Surrogate-model predictions

compound; system; theory; remark; result
alpha-Al2O3; Cu replacing Al neighboring S replacing O; ML-predicted HSE06 hybrid DFT; shallow levels aren't counted; (−1/−2) level relative to the valence band maximum 4.32 eV
monoclinic HfO2; Lu replacing Hf neighboring K in an interstitial position; estimated HSE06 hybrid DFT; shallow levels aren't counted; (+1/0) level relative to the valence band maximum 0.31 eV
4H-SiC; B replacing C neighboring Li in an interstitial position; ML-HSE06 hybrid DFT; -; binding energy ((B_C–Li_i)^{0} formed from B_C^{-1} + Li_i^{+1}, positive means attraction) 1.03 eV
Ge; substitutional Ga neighboring substitutional Zn; ML-estimated HSE06 hybrid DFT; -; binding energy (E_F at the CBM, positive means attraction) -0.88 eV
tetragonal ZrO2; Zr-vacancy-assisted migration of Zr-site Sb, q = -3; ML-estimated r2SCAN meta-GGA; -; migration barrier 3.06 eV